Predictions of a model fitted to DFT.

BL NiO(OH)2 by ML-r2SCAN+rVV10 (remark: this method failed a lab check) => work of separation 0.807 J m⁻²
BL ZrTe2 by ML-r2SCAN+rVV10 (remark: this method failed a lab check) => work of separation 0.323 J m⁻²
BL AlO(OH) by ML-r2SCAN+rVV10 (remark: this method failed a lab check) => work of separation 0.931 J m⁻²
BL Sn3As2S6 by ML-r2SCAN+rVV10 (remark: this method failed a lab check) => work of separation 0.340 J m⁻²
BL TiSe by ML-r2SCAN+rVV10 (remark: this method failed a lab check) => work of separation 0.436 J m⁻²
BL AcS3 by ML-r2SCAN+rVV10 (remark: this method failed a lab check) => work of separation 0.304 J m⁻²
BL Bi2S2Se by ML-r2SCAN+rVV10 (remark: this method failed a lab check) => work of separation 0.280 J m⁻²
BL HfNBr by ML-r2SCAN+rVV10 (remark: this method failed a lab check) => work of separation 0.254 J m⁻²
bilayer FeI3 by ML-r2SCAN+rVV10 (remark: this method failed a lab check) => work of separation 0.215 J m⁻²
BL Ni2TlS3 by ML-r2SCAN+rVV10 (remark: this method failed a lab check) => work of separation 0.424 J m⁻²
bilayer CuTe by ML-r2SCAN+rVV10 (remark: this method failed a lab check) => work of separation 0.344 J m⁻²
bilayer Ti2PTe2 by ML-r2SCAN+rVV10 (remark: this method failed a lab check) => work of separation 0.371 J m⁻²
BL Sb2S2O by ML-r2SCAN+rVV10 (remark: this method failed a lab check) => work of separation 0.352 J m⁻²
bilayer GaSiTe3 by ML-r2SCAN+rVV10 (remark: this method failed a lab check) => work of separation 0.271 J m⁻²
BL ZnAs2O4 by ML-r2SCAN+rVV10 (remark: this method failed a lab check) => work of separation 0.353 J m⁻²
BL Bi2TeS2 by ML-r2SCAN+rVV10 (remark: this method failed a lab check) => work of separation 0.278 J m⁻²